Values estimated by a neural network

| Compound | Functional | Remark | Result |
|---|---|---|---|
| amorphous Ge95Mg5 oxide | ML-HSE06 | a learned potential made the glass | estimated electronic band gap taking tail states into account 4.68 eV |
| amorphous Si51Y37Al12 oxide | ML-r2SCAN | a learned potential made the glass | estimated electronic band gap taking tail states into account 4.66 eV |
| a-Si₀.₉₃Sr₀.₀₇O₁.₆₀₂N₀.₂₁₈ | ML-HSE06 | a learned potential made the glass | estimated electronic band gap taking tail states into account 4.82 eV |
| a-Ge₂₅Si₁₁As₂₆Te₂₈Se₁₀ | ML-HSE06 | a learned potential made the glass | estimated electronic gap not counting tail states 1.53 eV |
| a-Si₀.₃₈Al₀.₃₇Y₀.₂₅O₁.₃₃₆N₀.₂₃₆ | ML-HSE06 | a learned potential made the glass | estimated electronic band gap taking tail states into account 4.68 eV |
| amorphous 50.4Al₂O₃·40.6SiO₂·9TiO₂ | ML-r2SCAN | a learned potential made the glass | estimated electronic band gap taking tail states into account 3.26 eV |
| amorphous Si57Al33Ti5Y5 oxynitride with 28% N | ML-HSE06 | a learned potential made the glass | estimated electronic band gap taking tail states into account 3.68 eV |
| amorphous 47.6Al₂O₃·30.5La₂O₃·12.4Sc₂O₃·9.5TiO₂ | ML-r2SCAN | a learned potential made the glass | estimated electronic band gap taking tail states into account 3.76 eV |
| amorphous Al47La37Ta10Si6 oxide | ML-r2SCAN | a learned potential made the glass | estimated electronic band gap taking tail states into account 4.23 eV |
| amorphous Sb57La32Ta11 oxynitride with 39% N | ML-r2SCAN | a learned potential made the glass | estimated electronic band gap taking tail states into account 2.30 eV |
| amorphous 72.6SiO₂·27.4La₂O₃ | ML-HSE06 | a learned potential made the glass | estimated electronic band gap taking tail states into account 5.78 eV |
| a-Ga₇Ge₃₀Sb₁₀Se₅₃ | ML-r²SCAN+D3 | a learned potential made the glass | estimated electronic gap not counting tail states 1.51 eV |
| amorphous 38Al₂O₃·46.7MgO·8La₂O₃·7.3SiO₂ | ML-HSE06 | a learned potential made the glass | estimated electronic band gap taking tail states into account 5.08 eV |
| amorphous 69.4SiO₂·15.6La₂O₃·15SrO | ML-r2SCAN | a learned potential made the glass | estimated electronic band gap taking tail states into account 4.51 eV |
| a-Si₀.₅₂Mg₀.₄₈O₀.₇₇₆N₀.₄₉₆ | ML-r2SCAN | a learned potential made the glass | estimated electronic band gap taking tail states into account 3.16 eV |
| amorphous Al36Se32Mg26Ti6 oxynitride with 23% N | ML-r2SCAN | a learned potential made the glass | estimated electronic band gap taking tail states into account 2.57 eV |
| amorphous 33.1Y₂O₃·42.5SiO₂·12.6Al₂O₃·11.8Ta₂O₅ | ML-HSE06 | a learned potential made the glass | estimated electronic band gap taking tail states into account 5.31 eV |
| a-Si₃Sb₂₉Se₅₁S₁₇ | ML-r²SCAN+D3 | a learned potential made the glass | estimated electronic gap not counting tail states 1.29 eV |
| amorphous Ge22Sb10S40Se28 | ML-HSE06 | a learned potential made the glass | estimated electronic gap not counting tail states 2.65 eV |
| amorphous 89SiO₂·11SrO | ML-HSE06 | a learned potential made the glass | estimated electronic band gap taking tail states into account 5.56 eV |
| amorphous Si85La15 oxynitride with 38% N | ML-r2SCAN | a learned potential made the glass | estimated electronic band gap taking tail states into account 3.30 eV |
| amorphous Sb17Al20Se46Te17 | ML-r²SCAN+D3 | a learned potential made the glass | estimated electronic gap not counting tail states 1.58 eV |
| a-Ga₆₄Y₂₄Se₁₂ | ML-HSE06 | a learned potential made the glass | estimated electronic gap not counting tail states 2.54 eV |
| amorphous Ge23Si6Sb4S45Se22 | ML-HSE06 | a learned potential made the glass | estimated electronic gap not counting tail states 2.78 eV |